Task: estimate the ML-r²SCAN+rVV10 result for potassium lanthanum sulfide in R-3m, #166.
Answer: m_e* 0.68 m₀

Task: estimate the ML-r²SCAN+rVV10 result for monolayer PbI2 on Co(0001).
Answer: unrelaxed work of separation W_sep 0.59 J m-2

Q: What does an ML model of the study of a defect (r²SCAN, against HSE06's band edges) give for the F interstitial (Fᵢ) in Al₂ZnTe₂S₂ in P-1, #2 (remark: further charges may be stable)?
A: The defect formation energy E_f (E_F at midgap, most favorable chemical potentials) is 1.20 eV.

Q: What does ML-r²SCAN with HSE06 band edges give for a Te-on-In antisite (Te_{In}) in ZnInAl₄As₅Te in Pc, #7 (optimal growth conditions for forming the defect) (remark: further charges may be stable)?
A: The E_form (E_F at midgap) is 2.24 eV.

Q: What does ML-r2SCAN give for the (100) facet of Fe₅Co₆Ag in P2₁, #4?
A: The r²SCAN ΔE_ads(Cl) is -1.69 eV.

Q: What does ML-r²SCAN+rVV10 with HSE06 band edges give for Pnnm CaBr2(110) on Pmn21 Cu2HgSiS4(110)?
A: The VBM of CaBr₂ relative to Cu₂HgSiS₄ is -1.94 eV.

Q: What does ML-r2SCAN give for FrCsRb₂Zn₂F₈ in P-1, #2?
A: The estimated energy gap is 5.20 eV.

Task: estimate the ML-r²SCAN+D3 result for amorphous As48Ge19S33 (remark: a learned potential made the glass).
Answer: energy of formation per atom -0.04 eV/atom